Predictions of a model fitted to DFT for possibly hypothetical materials:

ML-DFT-r2SCAN gives Al₂Ge₂O₇ (P2₁/c, No. 14) an average longitudinal optical (LO) phonon energy of 77.6 meV.
ML-r²SCAN+U gives Tb₂O(SeO₃)₂ (P4₂/ncm, No. 138) (remark: 4f levels left out) a predicted volumetric deformation potential of the energy gap of 2.28 eV.